Values estimated by a neural network for materials that may not exist (not calculations).

Formula; Space group; Functional; Resistivity ρ at 300 K [μΩ·cm]
Mg4Al6Ni7Ir7Pd3; No. 229; ML-r²SCAN; 16.5
MnSc3S6; No. 146; ML-PBEsol + SOC; 129
Hf2TiSnRh4; P-6m2; ML-r²SCAN; 45.3
PtSb; No. 194; ML-r²SCAN; 17.1
CaRh5; No. 216; ML-PBEsol + SOC; 40.0
Hf2AmSiTe2; No. 49; ML-r²SCAN; 49
Hf6Ti4GaN13; No. 12; ML-r²SCAN; 61
Cu2Ni3Zn4; No. 164; ML-r²SCAN; 6.2
LaHoZrB; No. 166; ML-GGA-PBEsol; 86
ZnPt2; No. 227; ML-r²SCAN; 19.2
Mo3Ga2N2; No. 187; ML-r²SCAN; 39.3
V2Ru2Ge; No. 139; ML-r²SCAN; 32.9
TiB2 (titanium diboride); No. 141; ML-r²SCAN; 7.5
LuHfZnGa3Au10; No. 99; ML-r²SCAN; 23.2
Er3CuAl3Ga2; No. 189; ML-r²SCAN; 31.4
BaRh2O2; No. 139; ML-r²SCAN; 19.4
CaAu2Hf2; No. 139; ML-r²SCAN; 33.8
Sc2Ti4Al3C3; No. 15; ML-r²SCAN; 34.1
Y4Ho2Cu6Ni3Se18; No. 12; ML-r²SCAN; 118
Pt3As2; R-3c; ML-r²SCAN; 24.0
Nb8Mo7WN8; No. 3; ML-r²SCAN; 28.0
Ba6Sr7Ni15P14Pt2; P1; ML-GGA-PBEsol; 95
Mn2Ag3B2Mo19C3; P4/mbm; ML-GGA-PBEsol; 67
IrBe2; No. 227; ML-GGA-PBEsol; 16.8